# A fitted model's guesses for real and hypothetical materials (not simulated directly)

Formula; Space group; System; Method; Result
Al₂Se₃ (aluminum selenide); Pmmn; (110) slab; ML-DFT (r2SCAN); adsorption energy of H by r2SCAN 0.94 eV
NaNdP₂S₆(011); P1̄; -; ML-RPBE; adsorption energy of O by RPBE 1.51 eV
Lu₅Mn₅Ir₈Si₂₀(111); Amm2; -; ML-DFT (r2SCAN); adsorption energy of F by r2SCAN -2.02 eV
Sc₂HfAlC(113); P4/mmm; -; ML-RPBE; adsorption energy of H by RPBE -0.95 eV
AgBe₄VO₇(101̄0); P6₃mc; -; an ML model of the study of adsorption in HSE06 (starting from r²SCAN's structures); adsorption energy of OH by HSE06 0.85 eV
ordered Hf₀.₅Ti₀.₅O(101̄4); R3̄m; -; an ML model of the study of adsorption in HSE06+D4 (starting from r²SCAN's structures); adsorption energy of O by HSE06+D4 -2.51 eV
YPtSi(101); Pnma; -; ML-DFT (r2SCAN); adsorption energy of H by r2SCAN -0.61 eV
Mo2NiB2; P4/mbm; (201) surface; ML-DFT (r2SCAN); adsorption energy of O by r2SCAN -1.32 eV
BiScO₃ (bismuth scandate); R3c; (112̄0) slab; ML-RPBE; adsorption energy of H by RPBE 0.17 eV
Si₄TiP₅(101̄10); R3̄m; -; ML-RPBE; adsorption energy of CH3 by RPBE 0.26 eV
Sc₆Ge₃C₂(101); P4/mnc; -; ML-RPBE; adsorption energy of H by RPBE -0.96 eV
CoCuGe₄(010); Cmcm; -; ML-RPBE; adsorption energy of N by RPBE 1.17 eV